{"compound": "MnPd(001) [P4/mmm] on top of TiO2(110) [P42/mnm]", "method": "ML-r2SCAN+rVV10", "remark": "this method failed a lab check", "work of separation per unit area [J m⁻²]": 1.66}